Estimates, from a fitted model

Each compound, then its ML-estimated refractive index
Eu4Li6Se3O18 1.86
Ga5Yb3O12 1.93
Ga5HO8 1.89
Nd4SiSe2O6 2.28
Ag3MnPCO7 1.87
Ir2Ho2S7 3.33
NBr0.8I0.2 2.14
TlH4Br4N 1.90
Zn0.986Al0.1813Te0.755Sb0.0777 3.00
K4Ge3PbI12 2.52
Cl2H2O7Sr 1.56
BiSb0.5Yb0.5Te3 5.63
Fd-3 Na6Mg2C4SeO16 1.52
InBP2 3.27
Sr0.132Cd0.277Pb0.5437Pt0.0473F2 1.68
Ba0.541Pd0.011Cd0.273Sr0.175F2 1.48